ML-r2SCAN gives glassy In51Te27Se22 (at.%) (remark: a learned potential made the glass) a static relative permittivity of 23.6.